Surrogate-model predictions

| crystal | method | remark | work of separation [J/m²] |
|---|---|---|---|
| WB(112)/XeF₃(111̄) | estimated r2SCAN+rVV10 | this method failed a lab check: work of separation | 4.8 |
| Zn(0001)/InPO₄(010) | estimated r2SCAN+rVV10 | this method failed a lab check: work of separation | 0.7 |
| NbIr(101)/Nb(100) | estimated r2SCAN+rVV10 | - | 4.3 |
| TmTl(111)/TbTe(100) | estimated r2SCAN+rVV10 | - | 1.3 |
| Pbcn V2C(010) on R-3m PdCoO2(01-12) | estimated r2SCAN+rVV10 | - | 3.5 |
| Fm-3m Ag(100) on P43212 ZnP2(001) | estimated r2SCAN+rVV10 | this method failed a lab check: work of separation | 1.1 |
| Pm-3m TiRe(111) on C2/m As2Te3(001) | estimated r2SCAN+rVV10 | this method failed a lab check: work of separation | 3.8 |
| Pm-3m PrB6(111) on Fd-3m YRh2(111) | estimated r2SCAN+rVV10 | - | 2.8 |
| P63/mmc PtSn(10-10) on P-3m1 PtSe2(0001) | estimated r2SCAN+rVV10 | - | 0.6 |
| BaZnOS(010)/SnF₄(001) | estimated r2SCAN+rVV10 | - | 0.5 |
| Ti₃InN(110)/RuSe₂(100) | estimated r2SCAN+rVV10 | this method failed a lab check: work of separation | 3.3 |
| Sb(0001) coating on ThO₂(110) | estimated r2SCAN+rVV10 | this method failed a lab check: a work of adhesion's change between two substrates | 0.5 |
| NaBr(100)/Ba₂NF(101̄4) | estimated r2SCAN+rVV10 | - | 0.5 |
| Im-3m Cr(110) on P-3m1 CaI2(0001) | estimated r2SCAN+rVV10 | this method failed a lab check: work of separation | 0.3 |
| Ce(111) on MoB2(10−14) (rhombohedral MoB2 structure) | estimated r2SCAN+rVV10 | this method has passed no lab check, and failed one on pairs that react | 3.5 |
| Y₂C(0001)/hexagonal CdSe(101̄0) | estimated r2SCAN+rVV10 | this method failed a lab check: work of separation | 1.8 |
| KNbO₃(010)/Ba₂ZrO₄(001) | estimated r2SCAN+rVV10 | - | 0.6 |
| VB₂(101̄2)/CaHCl(001) | estimated r2SCAN+rVV10 | this method failed a lab check: work of separation | 0.5 |
| Sr₃GeO(010)/orthorhombic BiVO₄(010) | estimated r2SCAN+rVV10 | - | 1.4 |
| LiPb(112̄0)/MgNb₂O₆(010) | estimated r2SCAN+rVV10 | this method failed a lab check: work of separation | 1.2 |
| P-3m1 Ge2Sb2Te5(0001) on P63/mmc MoTe2(0001) | estimated r2SCAN+rVV10 | - | 0.3 |
| BaZrN₂(001)/Ag₂SiS₃(001) | estimated r2SCAN+rVV10 | - | 0.7 |
| HfH₂(101)/hexagonal NbN(101̄0) | estimated r2SCAN+rVV10 | - | 3.4 |
| cubic ZnS(110)/LaTaO₄(001) | estimated r2SCAN+rVV10 | - | 0.9 |
| Pt(111) on HfSi2(111) (C49 structure) | estimated r2SCAN+rVV10 | this method has passed no lab check, and failed one on pairs that react | 4.5 |
| NbSe₂(0001)/Nb₃Au(111) | estimated r2SCAN+rVV10 | - | 2.2 |
| In(001)/LaZn₅(0001) | estimated r2SCAN+rVV10 | - | 1.8 |
| BaZnO₂(011̄2)/RbH(100) | estimated r2SCAN+rVV10 | - | 0.7 |
| I4/m Ga2Te5(121) on F-43m InP(100) | estimated r2SCAN+rVV10 | - | 0.9 |
| Al(111)/CdSnP₂(110) | estimated r2SCAN+rVV10 | this method failed a lab check: work of separation | 1.1 |
| YTaO₄(010)/Ta₃N₅(001) | estimated r2SCAN+rVV10 | - | 1.3 |
| P6/mmm ZrB2(10-11) on Pnma PdGe(011) | estimated r2SCAN+rVV10 | - | 2.4 |